Estimates only: a machine-learned model predicted what each named method would give, and no value below is a calculation or measurement. Some random noise has been added.

For the nearest-neighbour configuration of a single Nb interstitial and an interstitial Fe atom in bulk hexagonal BN, the estimated HSE06 binding energy (cost of moving the two defects far apart, all species neutral) is 2.31 eV.
The estimated HSE06 data give the binding energy (drop in energy from two distant neutral defects to one neutral pair) for the Al vacancy in the first coordination shell of As substituting for Al in α-Al2O3 as 7.3 eV.
When an extra Ti atom between lattice sites and Al occupying one Zn site side by side in ZnS is treated with estimated HSE06, the binding energy (drop in energy from two distant neutral defects to one neutral pair) is 0.3 eV.
The table lists the estimated HSE06 pair binding strength (energy by which the neutral pair lies below its separate neutral constituents) for one S atom adsorbed on the sheet with a single P atom replacing Se as its nearest neighbour in monolayer WSe2 as about 2.0 eV.
In estimated HSE06, the neutral-state binding energy associated with one Sr atom in place of a host In atom directly beside an interstitial W atom in InGaAs2 is about 1.1 eV.
For a system consisting of a single Bi atom replacing S and As on the Mo sublattice on neighbouring sites in MoS2 (P63/mmc), the estimated HSE06 neutral-pair binding energy (positive when the pair is more stable than its separate neutral parts) is 0.9 eV.
Note that the estimated HSE06 neutral complex binding energy for the first-neighbour pair formed by the H_i defect and the Zr-on-In substitution in InP is 0.68 eV.
Entry for the Fe interstitial and Sb substituting for As in adjacent positions in the InGaAs2 (P-4m2) lattice: estimated HSE06 binding energy (drop in energy from two distant neutral defects to one neutral pair) = 0.34 eV.
Estimated HSE06 | a pair of adjacent defects in Si2N2O (Cmc21) comprising In on the Si sublattice and the Mn interstitial | binding energy (neutral pair relative to its separate neutral parts, positive if bound) | about 5.24 eV
When Te at a site normally held by Sb as a nearest neighbour of C at an interstitial site in GaSb (F-43m) is treated with estimated HSE06, the neutral-pair binding energy (positive when the pair is more stable than its separate neutral parts) is 0.9 eV.
What does estimated HSE06 give for the binding energy (separated minus paired, all defects neutral) of the Ga monovacancy and the Ru-on-In substitution side by side in InGaAs2 (P-4m2)? 0.5 eV.
The short answer is that the estimated HSE06 complex binding energy (sum of the two neutral formation energies minus that of the neutral pair) for the F-on-O substitution adjacent to C substituting for O in Y2O3 (Ia-3) is about 3.8 eV.
The binding energy (separated minus paired, all defects neutral) that estimated HSE06 assigns to As substituting for Sn with a vacancy left by a missing Sn atom as its nearest neighbour in SnO (P4/nmm) is 1.3 eV.
If estimated HSE06 is used for one B atom in an interstitial position captured by a vacancy left by a missing S atom in bulk 2H-WS2, the resulting pair binding energy (neutral charge states, negative if unbound) is 3.2 eV.
Using estimated HSE06, we find that the pair binding energy (neutral charge states, negative if unbound) for a complex of the F_O substitutional defect and the Pd_i defect at nearest-neighbour separation in TiO2 (I41/amd) is 0.18 eV.
